Surrogate-model predictions

the face-centered cubic Pt (110)/hexagonal Ti2InN (0001) interface was studied in ML-predicted r2SCAN+rVV10, where its work of separation equals 6.27 J/m².
Within ML-predicted r2SCAN+rVV10, the tetragonal Sn (110)/hexagonal Y5Ge3 (10-10) interface is found to have a work of separation of 2.25 J/m².
Within ML-predicted r2SCAN+rVV10, Fm-3m Co(100) on R-3c Zr3O(10-11) is found to have a work of separation of 3.77 J/m².
Within ML-predicted r2SCAN+rVV10, Be(0001) on CaWO4(112) (scheelite structure) (remark: this method failed a lab check: a work of adhesion's change between two substrates) is found to have a work of separation of 0.7 J/m².
the trigonal SnS2 (0001)/tetragonal CuGaS2 (110) interface was studied in ML-predicted r2SCAN+rVV10, where its work of separation equals 0.22 J/m².
I4/mmm TiH2(101) on R-3m CuRhO2(10-14) was studied in ML-predicted r2SCAN+rVV10 (remark: this method failed a lab check: work of separation), where its work of separation equals 2.94 J/m².
the L12 NbRh3 (100)/tetragonal Ta2B (101) interface was studied in ML-predicted r2SCAN+rVV10, where its work of separation equals 5.2 J/m².
Within ML-predicted r2SCAN+rVV10, the cubic Nb3Pt (110)/rhombohedral Sb2TeSe2 (0001) interface (remark: this method failed a lab check: work of separation) is found to have a work of separation of 2.67 J/m².